The ML-estimated bandgap of rhombohedral Ni0.98Nb0.02O (space group R-3m, #166) lies near 3.8 electron volts.